ML-r²SCAN gives Li2CaSnS4 (space group #121) an average electron effective mass of 0.67 m0. ML-r²SCAN+rVV10 gives (Br5)(BiF6) (space group #15) an average electron effective mass of 2.23 m0. ML-r²SCAN+rVV10 gives Li2Sn(BO3)2 (space group #147) an average electron effective mass of 0.69 m0. ML-r²SCAN+U gives Cs2VWO6 (space group Fm-3m) an average electron effective mass of 1.25 m0. ML-r²SCAN+rVV10 predicts that C12H6F6P2O (space group #15) has an average electron effective mass of 4.9 m0. ML-r²SCAN+U predicts that Ba2ScWO6 (space group #139) has an average electron effective mass of 0.81 m0. ML-r²SCAN+rVV10 gives K7O2I2Br (space group P31c) an average electron effective mass of 0.42 m0. ML-r²SCAN+rVV10 gives TbTiVN4 (space group #33) an average electron effective mass of 1.36 m0. ML-r²SCAN+U predicts that Ba6PuO8 (space group #225) has an average electron effective mass of 3.6 m0. ML-r²SCAN+rVV10 gives Rb3P2I9 (space group #164) an average electron effective mass of 0.28 m0. ML-r²SCAN+rVV10 predicts that C14H8Cd3Bi10Se6 (space group P-1) has an average electron effective mass of 0.44 m0. ML-r²SCAN predicts that Ag2TeO3 (silver tellurite) (space group #147) has an average electron effective mass of 0.94 m0.